Machine-learning estimates, not calculations

- Ca(111)/Ga-ended 211 MAX-structured Ti2GaC(0001) interface: ML-r2SCAN+rVV10 (remark: this method has passed no lab check, and failed one on pairs that react) work of interfacial separation per unit area 2.01 J/m²
- LaCrO3(100) on rhombohedral LaAlO3(10-14): ML-r2SCAN+rVV10 interface separation energy 3.61 J/m²
- NbIr(100) on Cu(100): ML-r2SCAN+rVV10 interface separation energy 3.86 J/m²
- Sb(0001)/ζ-Fe2N-structured Mo2C(101) interface: ML-r2SCAN+rVV10 (remark: this method has passed no lab check, and failed one on pairs that react) work of interfacial separation per unit area 1.99 J/m²
- P63/mmc Lu(10-11) on Pmc21 AlInN2(010) [wurtzite (10-10)]: ML-r2SCAN+rVV10 (remark: this method failed a lab check: work of separation) interface separation energy 3.17 J/m²
- TiSi2(010) (Fddd) on BaSb2O6(11-20): ML-r2SCAN+rVV10 (remark: this method failed a lab check: work of separation) interface separation energy 2.82 J/m²
- SnO2(110) on LaOCl(001): ML-r2SCAN+rVV10 interface separation energy 0.55 J/m²
- PtGe2(110) on RbCaF3(100): ML-r2SCAN+rVV10 (remark: this method failed a lab check: work of separation) interface separation energy 0.44 J/m²